## HgRbKF$_4$ (I4mm)
ML-r2SCAN + SOC results
magnitude of the valence-band spin splitting: 0.3 meV